Rough figures, taken from calculations and perturbed at random

[approximate HSE06] HfZrO4 (Pc), substitutional aluminum on the hafnium sublattice next to strontium in place of one hafnium atom, an ordered alloy (remark: the host may rearrange around Al_Hf–Sr_Hf(0)): reaction energy gain for Al_Hf(0) + Sr_Hf(0) → Al_Hf–Sr_Hf(0) = 1.29 eV
[approximate HSE06] crystalline InGaZnO4, with Ga and Zn ordered in rows, nearest-neighbor pair of the In vacancy and Li replacing a Zn atom (remark: the host may rearrange around Li_Zn–v_In(-1); Li_Zn–v_In can rearrange into a lower defect; the host may rearrange around v_In(0)): binding energy of the -1 complex = 0.29 eV
[approximate HSE06] wurtzite GaN, Mg atom occupying a Ga site paired with a Ga vacancy (remark: Mg_Ga–v_Ga can rearrange into a lower defect): complex binding energy for total charge -2 = -0.1 eV
[approximate HSE06] monoclinic ZrO2, Sr-on-Zr substitution and Sr occupying one Zr site side by side (remark: the host may rearrange around Sr_Zr–Sr_Zr(0); the host may rearrange around Sr_Zr(0)): binding energy of the pair in charge state 0 = 1.77 eV
[approximate HSE06] zinc-blende SiGe (F-43m), missing Ge atom beside substitutional P on the Si sublattice, an ordered alloy (remark: P_Si–v_Ge(0) can rearrange into a lower defect; P_Si(+1) can rearrange into a lower defect; v_Ge(-1) can rearrange into a lower defect): binding energy of the complex formed via P_Si(+1) + v_Ge(-1) → P_Si–v_Ge(0) = 1.53 eV
[approximate HSE06] CuAu-I ordered InGaAs2 (P-4m2), S-on-As substitution and Be substituting for Ga on neighbouring sites, an ordered alloy: binding energy of the neutral pair = 1.23 eV
[approximate HSE06] diamond, As at a C site paired with a Si atom occupying a C site: binding energy for As_C(0) + Si_C(0) + e⁻ → As_C–Si_C(-1) = -0.94 eV
[approximate HSE06] silicon, interstitial O directly beside a single P atom replacing Si: binding energy in the neutral charge state = 0.29 eV
[approximate HSE06] C-type Sc2O3, complex of substitutional F on the O site and F substituting for O at nearest-neighbour separation: binding energy of the -2 complex = 0.09 eV
[approximate HSE06] monoclinic HfO2, nearest-neighbour pair of a single O vacancy and Ti at a site normally held by Hf: binding energy when E_F lies at the conduction band's bottom = -0.09 eV
[approximate HSE06] α-Al2O3, vacancy of Al next to interstitial H (remark: v_Al can rearrange into a lower defect): pair binding energy (v_Al(-3) + H_i(+1) → v_Al–H_i(-2)) = 2.67 eV
[approximate HSE06] wurtzite AlN, Zr occupying one Al site directly beside the C-on-N substitution: pair binding energy (C_N(+1) + Zr_Al(+1) + h⁺ → C_N–Zr_Al(+3)) = 0.09 eV
[approximate HSE06] rhombohedral LaAlO3, empty O lattice site directly beside Ca occupying one La site: binding energy (positive if they attract) (Ca_La(0) + v_O(+2) → Ca_La–v_O(+2)) = 0.54 eV
[approximate HSE06] 4H-SiC, C on Si's site next to S on C's site (remark: C_Si–S_C can rearrange into a lower defect): binding energy of the neutral pair = 2.64 eV
[approximate HSE06] bixbyite In2O3, N_O-V_O pair: binding energy (positive if they attract) (between neutral defects) = 1.8 eV
[approximate HSE06] α-quartz SiO2, C on Si's site next to P on Si's site: binding energy (positive if they attract) (Fermi level at the valence band's top) = -0.38 eV
[approximate HSE06] 2H-MoS2 (P63/mmc), complex of Cl on the S sublattice and substitutional Re on the Mo site at nearest-neighbour separation (remark: the donor level of Re_Mo is probably too deep): binding energy for Cl_S(+1) + Re_Mo(+1) → Cl_S–Re_Mo(+2) = -0.3 eV
[approximate HSE06] wurtzite ZnO, In_Zn-Sn_Zn pair: binding energy for all-neutral constituents = 0.09 eV